hexagonal CsLaAg2Bi2 [P6_3/mmc]
functional: ML-r2SCAN meta-GGA
bulk modulus B: 33.0 GPa

rhombohedral ZnInSbSe [R3m]
functional: ML-r2SCAN meta-GGA
bulk modulus B: 48.6 GPa